Estimated by a model fitted to DFT

At the surrogate r2SCAN+rVV10 level, a film of orthorhombic Cu₃Al(100) on trigonal Ti₂O(0001) shows a W_sep of 3.96 J/m2.
According to surrogate r2SCAN+rVV10, C2/m TaSb2(20-1) on Im-3m Fe(110) has a W_sep of 2.75 J/m2.
At the surrogate r2SCAN+rVV10 level, a film of cubic FeNi₃(111) on hexagonal LiPd(101̄0) shows a W_sep of 3.39 J/m2.
At the surrogate r2SCAN+rVV10 level, a film of tetragonal VNi₃(101) on cubic Al(110) shows a W_sep of 5.05 J/m2.
According to surrogate r2SCAN+rVV10, I-42m Zr3GeO8(101) on Pbam Bi2Al4O9(010) has a W_sep of 1.09 J/m2.
At the surrogate r2SCAN+rVV10 level, R-3m LiPb(10-11) on Pnma ScAlO3(001) (remark: this method failed a lab check: work of separation) shows a W_sep of 1.12 J/m2.
According to surrogate r2SCAN+rVV10, La(001) on top of SiC(110) (zinc blende type) (remark: this method failed its lab check) has a W_sep of 2.79 J/m2.
According to surrogate r2SCAN+rVV10, a film of cubic Mo(100) on tetragonal Ti₅Si₄(001) has a W_sep of 4.97 J/m2.